These calculated values have been blurred a little, so none is exact

approximate HSE06 run on monoclinic HfO2, complex of a N_O substitution and S at an O site (remark: N_O–S_O(+7) has rearranged away from the named sites; N_O–S_O(+7) may not be converged; N_O–S_O(+5) may not be converged; a level of N_O–S_O may be missing) finished: transition level below conduction band (+7/+5) = 4.62 eV